# Estimates from a network trained on simulations for known or invented materials

We ran ML-r²SCAN+rVV10 on amorphous Si₃₄.₈Nb₁.₅O₄₄.₆N₁₉.₁ (remark: a learned potential made the glass) and found that its Young's modulus is 115 GPa. We ran ML-r²SCAN+rVV10 on amorphous Hf-La-Zr-O (cation ratio Hf:La:Zr = 55:27:18) (remark: a learned potential made the glass) and found that its density is 7.8 g/cm³. We ran ML-HSE06 + SOC on the AlAs₁₋ₓPₓ (x = 0.3125)/InₓAl₁₋ₓP (x = 0.1875) heterojunction grown on GaAs(001) (remark: this method failed a lab check) and found that its electron barrier from the first layer into the second is -0.1 eV. We ran ML-r2SCAN meta-GGA on K₅Mo₄O₁₄F (space group #1) (at T = 300 K) and found that its isotopically pure lattice thermal conductivity is 0.6 W/(m K).